compound; symmetry; system; functional; remark; result
Ra4AgAuO6; Cmcm; Ag vacancy; ML-hybrid DFT (HSE06); further charges may be stable; (0/-1) CTL above the VBM 0.51 eV
Ag3Tl/amorphous HfO2; -; -; ML-DFT (r2SCAN); a learned potential made the glass; rigid work of separation 0.44 J m⁻²